Learned estimates of DFT results for known or invented materials (not simulated directly).

[ML-r2SCAN meta-GGA] amorphous Si47Ta38Y15 oxynitride with 30% N (remark: a learned potential made the glass): estimated band gap (tail states included) = 2.7 eV
[ML-r2SCAN meta-GGA] tetragonal Mg2Ga2AgIr4 (P4/m): estimated electronic band gap = 0.0 eV
[ML-r2SCAN+rVV10] orthorhombic ordered SrTe0.25Se0.5S0.25 (Imma), (110) surface plane, from the bulk band edges: ionization potential (IP) = 4.7 eV
[ML-r2SCAN meta-GGA] triclinic Ga2O(AsO4) (P-1): K0 = 106 GPa